Predictions of a model fitted to DFT for real and hypothetical materials (not calculations).

[ML-r2SCAN+rVV10] Ni-Mg-Bi compound NiMgBi2 (P4/nmm): permittivity at 633 nm (ε2) = 14.1